Y2Pt3Ga in I4/mmm | ML-r²SCAN | 700–1350 nm absorption cross section per volume of a sphere in water in the small-particle limit 5.69 μm²/μm³
Hf4BiZnC2 in P1 | ML-r²SCAN | 700–1350 nm absorption cross section per volume of a sphere in water in the small-particle limit 5.34 μm²/μm³
orthorhombic Sc4Ag3Mg in Immm | ML-r²SCAN | 700–1350 nm absorption cross section per volume of a sphere in water in the small-particle limit 7.65 μm²/μm³
orthorhombic Cr2MnSi2P12 in Amm2 | ML-r²SCAN | 700–1350 nm absorption cross section per volume of a sphere in water in the small-particle limit 1.56 μm²/μm³
rhombohedral Y4C3 in R-3m | ML-r2SCAN+rVV10 | 700–1350 nm absorption cross section per volume of a sphere in water in the small-particle limit 5.64 μm²/μm³
Ba2Zn6GaTi in C2/m | ML-r²SCAN | 700–1350 nm absorption cross section per volume of a sphere in water in the small-particle limit 5.07 μm²/μm³
TbGdB8 in I4/m | ML-r²SCAN | 700–1350 nm absorption cross section per volume of a sphere in water in the small-particle limit 11.7 μm²/μm³
orthorhombic RuW5Ta2 in Pbam | ML-r²SCAN | 700–1350 nm absorption cross section per volume of a sphere in water in the small-particle limit 3.63 μm²/μm³
monoclinic ZnAu2Sr2 in C2/m | ML-r²SCAN | 700–1350 nm absorption cross section per volume of a sphere in water in the small-particle limit 6.13 μm²/μm³
monoclinic BiIn3MgNaSb2 in P2 | ML-r2SCAN+rVV10 | 700–1350 nm absorption cross section per volume of a sphere in water in the small-particle limit 3.76 μm²/μm³
Sn2IrRh2 in R-3m | ML-r²SCAN | 700–1350 nm absorption cross section per volume of a sphere in water in the small-particle limit 4.97 μm²/μm³
rhombohedral Au2Ti2C in R-3m | ML-r²SCAN | 700–1350 nm absorption cross section per volume of a sphere in water in the small-particle limit 5.07 μm²/μm³